ML estimates for possibly hypothetical materials (not simulated directly).

ML-r2SCAN on a learned potential's paths gives Hf migration by the vacancy mechanism in Hf2C in P-3m1 (path: the easiest) a migration barrier of 2.49 eV.

ML-r2SCAN on a learned potential's paths predicts that V_Mg migration in Mg-Ag-Zn compound MgAgZn2 in P21/c (path: the easiest) has a migration barrier of 0.90 eV.

ML-r2SCAN on a learned potential's paths gives Si interstitial migration in Sr2MgSi2 (strontium magnesium silicide) in P4/mbm (path: the easiest) a migration barrier of 0.66 eV.

ML-HSE06 on a learned potential's paths predicts that Sc interstitial migration in ScSb3Te6 in R-3m (ion charge: 3, path: the easiest) has a migration barrier of 1.04 eV.

ML-r2SCAN+U on a learned potential's paths predicts that V_Li migration in LiCoTaO4 (lithium cobalt tantalum oxide) in Imma (ion charge: 1, path: the easiest) has a migration barrier of 0.57 eV.

ML-r2SCAN+rVV10 on a learned potential's paths gives v_S migration in vanadium disulfide in P-3m1 (path: the easiest) a migration barrier of 0.93 eV.

ML-HSE06 on a learned potential's paths gives Al migration by the vacancy mechanism in InAlP2 in Pna21 (charge: 3, path: the easiest) a migration barrier of 1.97 eV.

ML-HSE06 on a learned potential's paths predicts that V_Ag migration in AgHgSBr in Pmma (ion charge: 1, path: the easiest) has a migration barrier of 0.20 eV.

ML-r2SCAN on a learned potential's paths gives Ba interstitial migration in BaMg2O6 (barium magnesium oxide) in P-31m (ion charge: 2, path: the easiest) a migration barrier of 0.83 eV.

ML-r2SCAN+U on a learned potential's paths predicts that O migration by the vacancy mechanism in ScCrRu2O8 in C2/c (charge: -2, path: the easiest) has a migration barrier of 1.00 eV.

ML-HSE06 on a learned potential's paths predicts that Se interstitial migration in La2MnO2Se2 in Cmc21 (ion charge: 2, path: the easiest) has a migration barrier of 0.42 eV.

ML-HSE06 on a learned potential's paths gives V_Al migration in Al2Si2O7 in C2/m (ion charge: 3, path: the easiest) a migration barrier of 1.61 eV.

ML-r2SCAN+rVV10 on a learned potential's paths gives Cu migration by the interstitial mechanism in Cu2HgMgTe4 in I-42m (path: the easiest) a migration barrier of 0.22 eV.

ML-HSE06 on a learned potential's paths gives S interstitial migration in calcium sulfide in Fm-3m (path: the easiest) a migration barrier of 0.34 eV.

ML-r2SCAN on a learned potential's paths gives Zn interstitial migration in Sc-Ni-Zn compound Sc4Ni5Zn in P4/mmm (path: the easiest) a migration barrier of 0.35 eV.

ML-r2SCAN on a learned potential's paths predicts that V_O migration in thorium monoxide in P-62m (path: the easiest) has a migration barrier of 2.26 eV.

ML-HSE06 on a learned potential's paths predicts that Te migration by the interstitial mechanism in ScSbTe3 in P2/m (path: the easiest) has a migration barrier of 0.26 eV.

ML-r2SCAN on a learned potential's paths predicts that V_Zr migration in Mo-Zr compound MoZr3 in P-6m2 (path: the easiest) has a migration barrier of 0.56 eV.

ML-r2SCAN on a learned potential's paths predicts that v_O migration in yttrium orthovanadate in P2/c (ion charge: -2, path: the easiest) has a migration barrier of 0.65 eV.

ML-HSE06 on a learned potential's paths predicts that V_O migration in C13H10O3 in P-1 (ion charge: 2, path: the easiest) has a migration barrier of 1.09 eV.

ML-r2SCAN on a learned potential's paths gives v_Sc migration in GdScVIn2O8 in P2/c (ion charge: 3, path: the easiest) a migration barrier of 2.58 eV.

ML-r2SCAN on a learned potential's paths predicts that Al migration by the interstitial mechanism in LaAlS3 in Pna21 (charge: 2, path: the easiest) has a migration barrier of 0.80 eV.

ML-r2SCAN on a learned potential's paths gives v_O migration in barium metavanadate in C2221 (ion charge: -2, path: the easiest) a migration barrier of 0.54 eV.

ML-r2SCAN on a learned potential's paths gives Cu migration by the interstitial mechanism in CuScO2 in R-3m (charge: 1, path: the easiest) a migration barrier of 0.24 eV.

ML-HSE06 on a learned potential's paths gives v_Sr migration in Sr3V2N8 (strontium vanadium nitride) in Cmce (ion charge: 2, path: the easiest) a migration barrier of 1.41 eV.

ML-r2SCAN+rVV10 on a learned potential's paths predicts that V_S migration in AuCrSnS3 (gold chromium tin sulfide) in Cmcm (ion charge: -2, path: the easiest) has a migration barrier of 1.08 eV.

ML-r2SCAN on a learned potential's paths gives V_Hf migration in Hf-Mn-Cr compound Hf6Mn2Cr in R-3 (path: the easiest) a migration barrier of 0.83 eV.

ML-r2SCAN+rVV10 on a learned potential's paths predicts that v_S migration in V8S7 (vanadium sulfide) in Pm (ion charge: -2, path: the easiest) has a migration barrier of 1.81 eV.

ML-r2SCAN+rVV10 on a learned potential's paths predicts that V_S migration in bismuth(III) sulfide in R-3m (ion charge: -2, path: the easiest) has a migration barrier of 1.01 eV.

ML-r2SCAN on a learned potential's paths gives V_La migration in La2Ir3Sb4 (lanthanum iridium antimonide) in Pnma (path: the easiest) a migration barrier of 2.88 eV.

ML-r2SCAN on a learned potential's paths predicts that Pt interstitial migration in HfZn11B3Pt7 in P212121 (path: the easiest) has a migration barrier of 0.80 eV.

ML-r2SCAN on a learned potential's paths gives Mg interstitial migration in MgHg2Te3 (magnesium mercury telluride) in Imm2 (ion charge: 2, path: the easiest) a migration barrier of 0.63 eV.